Rough figures, taken from calculations and perturbed at random.

Approximate dielectric-dependent hybrid + SOC | the Sr0.5Pb0.5Zr0.25Ge0.75O3/PbTiO3 heterojunction, (001) orientation, at the in-plane lattice constant of Sr0.5Pb0.5Zr0.25Ge0.75O3 | hole barrier from the first layer into the second | -0.4 eV
Here the conduction offset (film less substrate) for P63mc CdSe(10-10) on Ibam SiS2(110) is given by approximate r2SCAN+rVV10 with HSE06 band edges as about -1.68 eV.
Note on chromium interstitial migration in cubic ordered Si0.5Ge0.5 (No. 216, ordered zinc-blende, 1+ charge state, unpaired electrons: 5): migration barrier (in all three dimensions) with approximate r²SCAN is 0.4 eV.
If you need the electron barrier from the lower sheet into the upper for a Bi2Se3/PtSe2 van der Waals heterostructure, approximate r2SCAN+rVV10 with HSE06 band edges gives -1.1 eV.
In the case of a gallium-on-arsenic antisite defect next to interstitial hydrogen in gallium(III) arsenide, the binding energy (positive if they attract) (Fermi level at mid-gap) from approximate HSE is about 1.86 eV.
The value we adopt for the approximate r2SCAN+rVV10 with HSE06 band edges valence offset (film less substrate) of Cmc21 SrBi2Ta2O9(100) covered by P-4m2 AlGaAs2(001) [zincblende (100)] is about 2.63 eV.
In this work, the migration barrier (along [0 1 0]) for sodium interstitial migration in monoclinic gallia (No. 12, β-phase, 1+ charge state) at the approximate HSE level is 0.28 eV.
In approximate HSE06 + SOC, the hole barrier from the first layer into the second associated with the Al0.0625In0.9375Sb/In0.875Al0.125As0.3125Sb0.6875 heterojunction, (001) orientation, at the in-plane lattice constant of InSb (remark: a layer has next to no gap) is about 0.1 eV.
When a carbon-for-oxygen substitution next to a germanium-for-aluminum substitution in sapphire (aluminium oxide) (remark: C_O–Ge_Al(+4) may not be converged; C_O–Ge_Al(+3) has rearranged away from the named sites; the host may rearrange around C_O–Ge_Al(+4)) is treated with approximate PBE0, the transition level above valence band (+4/+3) is about 1.61 eV.
The short answer is that the approximate r²SCAN lowest energy found relative to the nearest pair (charge 0, 3.57 Å apart) for Ca on Hf's site next to a vacancy of O in monoclinic HfO2 (P21/c) is about 0.8 eV.
For the binding energy (positive if they attract) (v_N(-1) + H_i(+1) → v_N–H_i(0)) for a vacancy of N next to interstitial H in beta-Si3N4 (P63/m) (remark: the host may rearrange around v_N–H_i(0)), the approximate PBE0 value is about 2.6 eV.
For a crystalline Hf/a-Al2O3 stack, with 4.5 interfacial O atoms per nm² (remark: a learned potential made the glass; doubtful), the hole barrier at the approximate r2SCAN with HSE06 band edges level of theory is 4.29 eV.
